CrHf3O2 (P63/mmc), neutral Hf vacancy, Hf-rich / ML-DFT-r2SCAN / defect formation enthalpy ΔHf 2.1 eV
W₅B₂P (No. 140), v_W⁰ center, W-rich limit / ML-DFT-r2SCAN / defect formation enthalpy ΔHf 0.2 eV
Bi₅InNa₃O₁₄ (No. 204), v_O⁰ center, O-rich limit / ML-DFT-r2SCAN / defect formation enthalpy ΔHf 1.1 eV
V₂TeO₈ (No. 8), Va_V⁰ center, V-rich limit / ML-DFT-r2SCAN / defect formation enthalpy ΔHf 11.6 eV
hafnium tin carbide (No. 194), v_C⁰ center, C-rich limit / ML-DFT-r2SCAN / defect formation enthalpy ΔHf 3.6 eV
BeGeS₂Cl₂ (No. 88), v_S⁰ center, S-rich limit / ML-DFT-r2SCAN / defect formation enthalpy ΔHf 1.8 eV
Ba2ScFe3O8 (P4/mmm), neutral Fe vacancy, Fe-rich / ML-r2SCAN+U / defect formation enthalpy ΔHf 5.2 eV
Be₂PtSr (No. 63), v_Be⁰ center, Be-rich limit / ML-DFT-r2SCAN / defect formation enthalpy ΔHf 1.2 eV
cuprous phosphate (No. 121), v_Cu⁰ center, Cu-rich limit / ML-r2SCAN+U / defect formation enthalpy ΔHf -0.4 eV
Al₃W (No. 187), v_W⁰ center, W-rich limit / ML-DFT-r2SCAN / defect formation enthalpy ΔHf 1.6 eV
yttrium indate (No. 161), v_O⁰ center, O-rich limit / ML-DFT-r2SCAN / defect formation enthalpy ΔHf 5.0 eV
In3Ga3Sb6P2 (Pna21), neutral Ga vacancy, Ga-rich / ML-r2SCAN+rVV10 / defect formation enthalpy ΔHf 2.1 eV
Ta₃NaO₈ (No. 14), v_O⁰ center, O-rich limit / ML-DFT-r2SCAN / defect formation enthalpy ΔHf 6.1 eV
Mg₃P₂O₈ (No. 42), v_P⁰ center, P-rich limit / ML-DFT-r2SCAN / defect formation enthalpy ΔHf 13.0 eV
ordered NbCo₅Sn₀.₅Ge₁.₅Pd₂ (No. 166), v_Ge⁰ center, Ge-rich limit / ML-DFT-r2SCAN / defect formation enthalpy ΔHf 2.2 eV
Ag₃AsSe₄ (No. 121), v_Ag⁰ center, Ag-rich limit / ML-DFT-r2SCAN / defect formation enthalpy ΔHf 0.4 eV